Properties predicted by machine learning (not first-principles results)

crystal, symmetry, system, functional, remark, result
junction between Cd0.1875Zn0.8125Se and GaAs0.25P0.625Sb0.125 on GaAs(110), -, -, ML-HSE06 + spin-orbit coupling, this method failed a lab check, valence band offset E_v(first layer) − E_v(second layer) -0.82 eV
Al5Co2Ni15Sb2, P4/mmm, "Al/Co site exchange, charge: 0", ML-DFT-r2SCAN, -, close anti-site pair energy 0.02 eV
Cu3Pd2, C2/m, (0 0 1)-oriented surface, ML-DFT-r2SCAN, -, specific surface energy 1.67 J/m^2
Tm15SbO24, R3, (40-41) surface, ML-DFT-r2SCAN, -, specific surface energy 1.16 J/m^2
Ac2LiNbO6, P2_1/c, (0 1 1)-oriented surface, ML-DFT-r2SCAN, -, VBM depth below vacuum 5.12 eV
Mg2La/Ge(111) metal-semiconductor junction, -, -, ML-DFT-r2SCAN, -, interfacial energy σ -1.10 J/m^2
LaTiAl3Ni4Sn, Pm, -, ML-DFT-HSE06, -, predicted bandgap 0.00 eV
glassy silicon calcium aluminum oxynitride (Si0.5Ca0.29Al0.21O0.819N0.524), -, -, ML-r2SCAN+rVV10, a learned potential made the glass, density ρ 2.89 g cm⁻³
glassy Se0.68Sb0.14Ge0.1Al0.08, -, -, an ML model of a learned potential, -, density ρ 4.45 g cm⁻³
As4In2MgSn, I-42m, Cd interstitial, "an ML model of the study of a defect (r2SCAN+rVV10, against HSE06's band edges)", further charges may be stable, ΔE_f of the defect at midgap under optimal growth conditions for its formation 1.47 eV
K8OSe3, C2/c, -, ML-DFT-r2SCAN, -, ΔH_f -1.25 eV per atom
glassy zirconium aluminum tin oxynitride (Zr0.44Al0.32Sn0.24O1.679N0.107), -, -, ML-r2SCAN with HSE06's shift, a learned potential made the glass; this method failed a lab check, predicted Tauc optical gap 4.05 eV
BiVO4(11-1) [C2/c] covered by Ca2Nb2O7(110) [Fd-3m], -, -, ML-r2SCAN+rVV10 with HSE06 band edges, -, valence band offset E_v(film) − E_v(substrate) 0.34 eV
amorphous SiO2/HfO2 with an oxide layer of 75% Tb and 25% Te, -, -, ML-DFT-r2SCAN, a learned potential made the glass; this method failed a lab check; the HfO2 is largely crystalline, threshold voltage shift ΔV_th -0.435 V
Lu2Mg3O6, Fddd, "(1 0 1)-oriented surface, from the bulk band edges", ML-DFT-HSE06, -, VBM depth below vacuum 6.33 eV
glassy Hf0.93Lu0.07O1.96, -, -, ML-r2SCAN+rVV10, a learned potential made the glass, Young's modulus of elasticity 149 GPa